Estimates for ideal, clean interfaces

Formula, Method, Remark, Result
MoS2 (0001) [R3m] deposited on AgAlS2 (110) [I-42d], ML-predicted r2SCAN+rVV10, -, separation work 0.2 J/m2
Mn3Ga (001) [I4/mmm] deposited on K (100) [Im-3m], ML-predicted r2SCAN+rVV10, -, separation work 0.9 J/m2
W (100) [Im-3m] deposited on FeAl3Si2 (100) [Pbcn], ML-predicted r2SCAN+rVV10, -, separation work 4.7 J/m2
Cu3Au(111) on Sr-ended SrMoO3(001) (cubic perovskite structure), ML-predicted r2SCAN+rVV10, "this method has passed no lab check, and failed one on pairs that react", ideal work of separation (W_sep) 1.3 J/m2
TaB (001) [Cmcm] deposited on YbPd (111) [Pm-3m], ML-predicted r2SCAN+rVV10, -, separation work 3.4 J/m2
Nb3Te (111) [Pm-3n] deposited on Nb3Pt (111) [Pm-3n], ML-predicted r2SCAN+rVV10, -, separation work 5 J/m2
Ta2B (001) [I4/mcm] deposited on AlGaAs2 (100) [P-4m2] [zincblende (110)], ML-predicted r2SCAN+rVV10, this method failed a lab check: work of separation, separation work 2.9 J/m2
LaRh (010) [Cmcm] deposited on Ti2AlN (10-10) [P63/mmc], ML-predicted r2SCAN+rVV10, -, separation work 1.5 J/m2
InTe (111) [Fm-3m] deposited on V2GaC (0001) [P63/mmc], ML-predicted r2SCAN+rVV10, -, separation work 2.6 J/m2
NiSb (0001) [P63/mmc] deposited on YCrO3 (110) [Pnma], ML-predicted r2SCAN+rVV10, this method failed a lab check: work of separation, separation work 1.9 J/m2
Cu2CdSiS4 (010) [Pmn21] deposited on MgCl2 (0001) [P-3m1], ML-predicted r2SCAN+rVV10, -, separation work 0.2 J/m2
Pd2Si (0001) [P-62m] deposited on Sr2TiO4 (110) [I4/mmm], ML-predicted r2SCAN+rVV10, this method failed a lab check: work of separation, separation work 1.2 J/m2
Sr3As4 (110) [Fdd2] deposited on InN (11-20) [P63mc], ML-predicted r2SCAN+rVV10, -, separation work 1.4 J/m2
V3B4 (110) [Immm] deposited on FeCo (110) [Pm-3m], ML-predicted r2SCAN+rVV10, -, separation work 4.5 J/m2
HfSi (210) [Pnma] deposited on YbHg (110) [Pm-3m], ML-predicted r2SCAN+rVV10, -, separation work 2.1 J/m2
YB4 (100) [P4/mbm] deposited on SrZn2P2 (0001) [P-3m1], ML-predicted r2SCAN+rVV10, this method failed a lab check: work of separation, separation work 2.1 J/m2
Pt6Si5 (001) [P21/m] deposited on CaI2 (0001) [P-3m1], ML-predicted r2SCAN+rVV10, this method failed a lab check: work of separation, separation work 0.3 J/m2
Pm-3m BaNbO3(100) on P4/nmm TaMoN(001), ML-predicted r2SCAN+rVV10, -, separation work 1.5 J/m2
Ni (111) in contact with PdSi (011), ML-predicted r2SCAN+rVV10, "this method has passed no lab check, and failed one on pairs that react", ideal work of separation (W_sep) 3.6 J/m2
Mo (111) [Im-3m] deposited on MoB2 (10-14) [R-3m], ML-predicted r2SCAN+rVV10, -, separation work 4 J/m2
P4/mmm MnPt(001) on P63/mmc CaIn2P2(0001), ML-predicted r2SCAN+rVV10, this method failed a lab check: work of separation, separation work 2.3 J/m2
Pd (001) in contact with Pd2Si (10−11), ML-predicted r2SCAN+rVV10, "this method has passed no lab check, and failed one on pairs that react", ideal work of separation (W_sep) 3.5 J/m2
ZnCr2O4 (100) [Fd-3m] deposited on AgLaOS (001) [P4/nmm], ML-predicted r2SCAN+rVV10, -, separation work 1.7 J/m2
NbGe2 (10-11) [P6222] deposited on YTaO4 (001) [P2/c], ML-predicted r2SCAN+rVV10, this method failed a lab check: work of separation, separation work 1.1 J/m2
GaS (0001) [P63/mmc] deposited on MgF2 (101) [P42/mnm], ML-predicted r2SCAN+rVV10, -, separation work 0.2 J/m2
HfH2 (101) [I4/mmm] deposited on Sr3SiO5 (100) [P4/ncc], ML-predicted r2SCAN+rVV10, this method failed a lab check: work of separation, separation work 0.8 J/m2
Mo3Ga (100) [Pm-3n] deposited on BaTiF6 (01-12) [R-3m], ML-predicted r2SCAN+rVV10, this method failed a lab check: work of separation, separation work 0.9 J/m2
Ti3Se4 (11-20) [P63/m] deposited on InN (10-10) [P63mc], ML-predicted r2SCAN+rVV10, this method failed a lab check: work of separation, separation work 0.9 J/m2
HfB2 (11-20) [P6/mmm] deposited on Sn (110) [I41/amd], ML-predicted r2SCAN+rVV10, -, separation work 2.3 J/m2
RuO2 (110) [P42/mnm] deposited on AuSn4 (010) [Ccce], ML-predicted r2SCAN+rVV10, -, separation work 1.9 J/m2
YbHg (100) [Pm-3m] deposited on AgTaF6 (110) [P42/mcm], ML-predicted r2SCAN+rVV10, this method failed a lab check: work of separation, separation work 2.2 J/m2
Tl (0001) [P63/mmc] deposited on ScNi2 (111) [Fd-3m], ML-predicted r2SCAN+rVV10, -, separation work 2.2 J/m2